formula, theory, remark, density ρ [g/cm3]
a-Ga₀.₁₈S₀.₈₂, ML-r2SCAN+rVV10, a learned potential made the glass, 2.50
a-B₀.₅₅Zn₀.₃₁P₀.₁₄O₁.₄₈₅, ML-r2SCAN+rVV10, a learned potential made the glass, 3.02